ML-r2SCAN and r2SCAN+rVV10 predicts that I-WCu2Se4 has an ε(0) of 7.6.

ML-r2SCAN+U and HSE06 gives cubic InTlF3 [Pm-3m] an ε(0) of 32.1.

ML-r²SCAN gives triclinic ReBe8Zn7S16 [P1] an ε(0) of 8.9.

ML-r2SCAN+U, with HSE06's ε∞ gives triclinic W3Mg2Na12O17 [P-1] an ε(0) of 12.6.